Surrogate-model predictions for possibly hypothetical materials.

When Ba2CuPoO6 (P312) is calculated with ML-r²SCAN, the basal-plane hole effective mass is 1.81 m0.
We ran ML-r²SCAN on tetragonal CaAg2TiTe4 (I-42m) and found that its basal-plane hole effective mass is 1.27 m0.
We ran ML-r²SCAN+rVV10 on Mn3GeBr6F2 (P-31c) and found that its basal-plane hole effective mass is 2.17 m0.
We ran ML-r²SCAN+rVV10 on Li2TlMnBr6 (R-3) and found that its basal-plane hole effective mass is 1.69 m0.
We ran ML-r²SCAN on rhombohedral LiCs2Al3Cl12 (R-3m) and found that its basal-plane hole effective mass is 5.9 m0.
When tetragonal La2Hf2O5S2 (I4/mmm) is calculated with ML-r²SCAN, the basal-plane hole effective mass is 0.58 m0.
We ran ML-r²SCAN+rVV10 on C8H16Cu4I4S4 (P4/n) and found that its basal-plane hole effective mass is 3.5 m0.
We ran ML-r²SCAN+rVV10 on GdBrCl (P63mc) and found that its basal-plane hole effective mass is 1.76 m0.